Estimates, from a fitted model

For each compound: ML-estimated volume per atom [Å³]; ML-estimated modulus of compression [GPa]
As0.75P0.25O2 13.61 29
FeSClO4 (space group P4/nmm) 14.45 35
ErAsO₄ 12.83 140
SbH₅Te₂Rb₂F₆ 17.82 15
FeH₁₀C₄N₂Br₂ 11.26 15
KSiInS4 25.9 22
FeH₇Ge₂PCl₂O₂ 13.56 21
NdSeF 19.45 90
Fe2Pb2Se2OF2 17.76 65
Cr2PbSe2O11 13.29 55
Gd2Zr2Ge3 21.5 100
CsZnCl₃ 30.5 14
CsGdCdS₃ 28.3 30
Te₄P₂SO₂F₁₂ 18.41 13
FeY3O6 13.30 150
Gd3Bi5O12 16.21 75
RbYbP2O7 15.10 52
BTeCl₃ 26.7 12
TlCd₃As₂Cl₃ 26.1 33
Ca0.75Sr0.25Mn2O5 (space group Pbam) 10.86 140
CoSiMoH2O7 11.09 64
lithium rhodanide 17.72 15
Ba5Sb3BrO15 15.52 90
KCr₄O₁₀ (space group #12) 14.39 38
Al₂H₆O₁₈P₆Sr₃ (space group #148) 12.06 52
LiCo(GeO₃)₂ 10.69 110
HoTe2BrO5 17.39 42
PrAl2Zn1.2Ti0.8 (space group I4/mmm) 19.49 80
Cl₁₅NiW₆ 24.2 23
Na₂Sm₂Mn₂Se₄O₁₅ 14.14 63
La₂Se₀.₁₅O₂.₈₅ 17.70 110
C₇H₂Cl₃N 14.52 11